| Compound | Theory | Mass density [g/cm3] |
|---|---|---|
| amorphous 78.8SiO2-18.8Nb2O5-2.4Y2O3 (mol%) | an ML model of a learned potential | 2.98 |
| amorphous Sb14As21Al13S52 | an ML model of a learned potential | 3.42 |
| amorphous Ta0.69Si0.31O2.01N0.223 | an ML model of a learned potential | 5.51 |
| amorphous Ge15Ga10Te69Se6 | an ML model of a learned potential | 5.30 |
| amorphous Ga18Si9Se62Te11 | an ML model of a learned potential | 4.26 |
| amorphous 64SrO-22MgO-14SiO2 (mol%) | an ML model of a learned potential | 3.98 |
| amorphous 38.1Ta2O5-41.3SiO2-12.7Al2O3-7.9Sc2O3 (mol%) | an ML model of a learned potential | 4.97 |
| amorphous Si20As10Se70 | an ML model of a learned potential | 3.46 |